* Ti0.55P0.3Sc0.15Ox glass: ML-r2SCAN with HSE06's shift (remark: a learned potential made the glass; this method failed a lab check) refractive index at 633 nm 2.035
* lanthanum boron oxynitride glass (La0.75B0.25O1.018N0.321): ML-r2SCAN with HSE06's shift (remark: a learned potential made the glass; this method failed a lab check) refractive index at 633 nm 2.157
* aluminum zirconium calcium silicon oxynitride glass (Al0.75Zr0.12Ca0.08Si0.05O0.773N0.515): ML-r2SCAN with HSE06's shift (remark: a learned potential made the glass; this method failed a lab check) refractive index at 633 nm 1.947
* PNbOx glass (P:Nb = 77:23): ML-r2SCAN with HSE06's shift (remark: a learned potential made the glass; this method failed a lab check) refractive index at 633 nm 1.728
* SiCNH glass (atomic ratio Si:C:N:H = 66:5:21:8, mass density 2.788 g cm⁻³): ML-r2SCAN with HSE06's shift (remark: a learned potential made the glass; this method failed a lab check) refractive index at 633 nm 3.49
* Si0.67Ti0.18Al0.15Ox glass: ML-r2SCAN with HSE06's shift (remark: a learned potential made the glass; this method failed a lab check) refractive index at 633 nm 1.603
* Al0.52Ga0.25In0.12Sn0.11Ox glass: ML-r2SCAN with HSE06's shift (remark: a learned potential made the glass; this method failed a lab check) refractive index at 633 nm 1.827
* silicon aluminum oxynitride glass (Si0.64Al0.36O0.781N0.693): ML-r2SCAN with HSE06's shift (remark: a learned potential made the glass; this method failed a lab check) refractive index at 633 nm 1.803